Li₂TaZn₂In₉Cu (P4/mmm)
functional: ML-r2SCAN
interband ε2 (5 eV): 3.52

Mn11ZnIr2Au2 (R3m)
functional: ML-r2SCAN
interband ε2 (5 eV): 8.03

Ta₃Al₁₉Cu₂Tc₂Sn₆ (P31m)
functional: ML-r2SCAN
interband ε2 (5 eV): 11.0

Al₈Ag₂Sn (Imm2)
functional: ML-r2SCAN
interband ε2 (5 eV): 2.30

Ni5Sn2Ge (Pbam)
functional: ML-r2SCAN
interband ε2 (5 eV): 11.2

Ta₄AlN₂As (P6̄m2)
functional: ML-r2SCAN
interband ε2 (5 eV): 9.0

Hf₆Zr₃O (Cmc2₁)
functional: ML-r2SCAN
interband ε2 (5 eV): 7.49

Ti₂MnZn₂Pt (C2/m)
functional: ML-r2SCAN
interband ε2 (5 eV): 9.5

AlGa16Co7Ag8 (Pm-3m)
functional: ML-r2SCAN
interband ε2 (5 eV): 8.23

IrCd (Fd3̄m)
functional: ML-r2SCAN
interband ε2 (5 eV): 6.79

ScHfPd₆ (P4/mmm)
functional: ML-r2SCAN
interband ε2 (5 eV): 8.44

BiRh2SnP (I4mm)
functional: ML-r2SCAN
interband ε2 (5 eV): 8.8

Y₄Ir₂Ag (R3̄m)
functional: ML-r2SCAN+rVV10
interband ε2 (5 eV): 9.6

Ho₂InSn₂ (P4/mbm)
functional: ML-r2SCAN
interband ε2 (5 eV): 7.17

Mg4NiIrGa2 (P-6m2)
functional: ML-r2SCAN
interband ε2 (5 eV): 6.30

CaLa₆Y₂In₃Co₃ (C2/m)
functional: ML-r2SCAN
interband ε2 (5 eV): 6.05

Cu₂Au₃Al₂ (Fmm2)
functional: ML-r2SCAN
interband ε2 (5 eV): 5.22

K₃In₂Br₇ (I4/mmm)
functional: ML-r2SCAN+rVV10
interband ε2 (5 eV): 1.16

ScMgAuSn (Pmmm)
functional: ML-r2SCAN
interband ε2 (5 eV): 8.22

Ra4MnNb3O12 (Im-3m)
functional: ML-r2SCAN+U
interband ε2 (5 eV): 3.20

Sn₄SiC₂S (P6̄m2)
functional: ML-r2SCAN
interband ε2 (5 eV): 9.0

Al₃In₈Ni₆Sn₄ (Amm2)
functional: ML-r2SCAN
interband ε2 (5 eV): 6.33

LaTa₈ (I4/mmm)
functional: ML-r2SCAN
interband ε2 (5 eV): 14.5

Be3AlNi6Au2 (I4/mmm)
functional: ML-r2SCAN
interband ε2 (5 eV): 6.99